Estimates, from a fitted model

# ML-estimated bulk modulus [GPa]; ML-estimated enthalpy of formation [eV per atom]
Hf₀.₇Zr₀.₃ is 100 -0.06
P₂₀Rh₈O₁₉ is 110 -1.55
Rb3Ga4AgTe2S6 is 28 -1.00
Tb₂Ni₇P₄ is 170 -0.91
Te₀.₉₂Se₀.₀₈ is 20 -0.02
Al3Pd (P63/mmc) is 120 -0.52
Nd2Pd2O7 is 180 -2.10
F₈Sr₅ is 62 -3.96
Ir0.29Os0.71 is 390 -0.02
PRh is 190 -0.71
F4GdLi is 78 -4.03
ErAl3Y4O12 is 170 -3.79
Ti2SiSn is 120 -0.60
Co4P2O9 is 100 -1.95
Nb₂HgO₆ is 130 -2.36
Cu₂TiO₄ is 110 -1.87
Tm₄O₄Se₃ is 90 -3.08
Cu0.23Ag0.77I is 26 -0.33
Zn32.8Cd8.2Ir8 is 110 -0.21
Fe0.32Co0.68Se is 45 -0.35
SrCo₃O₆ is 100 -1.66
GdRhSi₃ is 120 -0.80
AlInO3 is 210 -2.68
Ce₅Bi₃S₆O₇ is 80 -2.45
SrZn₂Al₂N₄ is 140 -1.00
SnMoO4 is 200 -1.94
Ta₂.₅Nb₀.₅Bi₇O₁₈ is 78 -1.95
TmAl₂Ir is 140 -0.91
lanthanum sesquichloride (La₂Cl₃) is 37 -2.23
Ca₂O is 41 -2.14
V₀.₇₉₂Co₆.₃₂B₀.₈Fe₀.₀₈₈ is 210 -0.14
Ti₇O₃ is 180 -1.82